Surrogate-model predictions for materials that may not exist:

ML-DFT (r2SCAN) run on orthorhombic Al2Fe3V(010) surface (Cmmm, #65) finished: work function Φ = 4.66 eV
ML-DFT (r2SCAN) run on tetragonal In5Sc3MgCa(100) surface (P-4m2, #115) finished: work function Φ = 3.77 eV
ML-DFT (r2SCAN) run on tetragonal Au2RuAl12La2Sr3(116) surface (I-4m2, #119) finished: work function Φ = 3.62 eV
ML-r²SCAN+rVV10 run on cubic AlTi(111) surface (Pm-3m, #221) finished: work function Φ = 4.27 eV